Surrogate-model predictions

Pd₇Se₄(100)/copper tungsten sulfide (001) stack; ML-predicted r²SCAN+rVV10 (remark: this method failed a lab check: work of separation); work of separation (WoS): 0.81 J m-2
dicalcium silicate (100)/iron diphosphide (010) stack; ML-predicted r²SCAN+rVV10; work of separation (WoS): 0.78 J m-2